Values estimated by a neural network for known or invented materials (not simulated directly).

Crystal, Symmetry, Theory, Remark, Result
P63/mmc WB2(10-12) on Cmc21 SrBi2Ta2O9(110), -, ML-r2SCAN+rVV10 with HSE06 band edges, this method failed a lab check, barrier height ΦBn 0.6 eV
Cs2VF6, Cmcm, ML-r2SCAN+U, -, electron effective mass 30 m0